Q: What does ML-DFT-r2SCAN give for Si at infinite dilution in V (P63/mmc)?
A: The heat of solution from its element is -1.61 eV.

Task: estimate the ML-DFT-r2SCAN result for Ru at infinite dilution in W.
Answer: heat of solution from its element 0.86 eV

Task: estimate the ML-DFT-r2SCAN result for a dilute Cu solute in Sn (Fd-3m).
Answer: heat of solution from its element 1.29 eV

Q: What does ML-DFT-r2SCAN give for W at infinite dilution in In (I4/mmm)?
A: The heat of solution from its element is 3.10 eV.

Q: What does ML-DFT-r2SCAN give for Ba at infinite dilution in Cu?
A: The heat of solution from its element is 4.31 eV.

Q: What does ML-DFT-r2SCAN give for La at infinite dilution in Au (P63/mmc)?
A: The heat of solution from its element is -2.10 eV.

Q: What does ML-DFT-r2SCAN give for Sn at infinite dilution in Hf (P63/mmc)?
A: The heat of solution from its element is -0.83 eV.

Task: estimate the ML-DFT-r2SCAN result for Mo at infinite dilution in Al (P63/mmc).
Answer: heat of solution from its element -0.71 eV

Q: What does ML-DFT-r2SCAN give for Pt at infinite dilution in fcc Zn?
A: The heat of solution from its element is -1.16 eV.